Estimated by a model fitted to DFT

At the ML-estimated r2SCAN+rVV10 level, D8m W5Si3 (101)/monoclinic Pd5B2 (100) shows a work of separation of 4.1 J/m^2.

According to ML-estimated r2SCAN+rVV10, tetragonal Fe2B (001)/trigonal Hf2N2S (01-11) (remark: this method failed a lab check: work of separation) has a work of separation of 2.53 J/m^2.

According to ML-estimated r2SCAN+rVV10, cubic Ca (111)/tetragonal Ta3B2 (111) has a work of separation of 2.51 J/m^2.

At the ML-estimated r2SCAN+rVV10 level, fcc Cu (110)/hexagonal Pt2Si3 (10-10) shows a work of separation of 2.85 J/m^2.